Properties predicted by machine learning for materials that may not exist (not calculations):

Compound & Symmetry & System & Theory & Remark & Result \\
\hline
Ag3 In3 Mg8 Sb8 Se26 & R32, rhombohedral & - & ML-HSE & - & estimated bandgap 1.42 eV \\
strontium yttrium sulfide (SrY5S6) & Pnma, orthorhombic & (011)-oriented surface & ML-r2SCAN+D4 & - & surface energy γ 0.89 J/m2 \\
rubidium potassium palladium selenide (RbKPdSe2) & Imm2, orthorhombic & - & ML-HSE & - & estimated bandgap 1.75 eV \\
Sn3Al gate on SiO2 & - & - & ML-r²SCAN & a learned potential made the glass & work per unit area to separate the interface without relaxation 0.13 J/m2 \\
ZnMoTeO6 & P21212 & Mo on Te's site & ML-r2SCAN+rVV10 with HSE06 band edges & further charges may be stable & (-/0) thermodynamic transition level above the valence band edge 3.22 eV \\
intermetallic Y2IrPd (111) & P4/mmm, tetragonal & - & ML-r²SCAN & - & workfunction 3.33 eV \\
intermetallic V5Pb4 (111) & Pnma, orthorhombic & - & ML-r²SCAN & - & surface energy γ 0.67 J/m2 \\
K6 Na12 Re3 Ta5 Tb1 & Cmm2, orthorhombic & - & ML-r2SCAN+rVV10, from the Fermi surface & - & average plasma frequency ω_p 2.32 eV \\
a-S-Ge-Sb (46 at.% Ge and 5 at.% Sb, balance S) & - & - & ML-r2SCAN+rVV10 & a learned potential made the glass & mass density 3.78 g/cm3 \\
intermetallic Ca2Zn6AuAl & R-3m, rhombohedral & - & ML-r²SCAN & - & B_0 65 GPa \\
a-Se-Ge-Sb-Si (38 at.% Ge, 12 at.% Sb and 10 at.% Si, balance Se) & - & - & ML-HSE & a learned potential made the glass & estimated band gap excluding tail states 1.64 eV \\
C10H10F6N2Ti & Ibam, orthorhombic & - & ML-r2SCAN+rVV10 & - & estimated bandgap 3.05 eV \\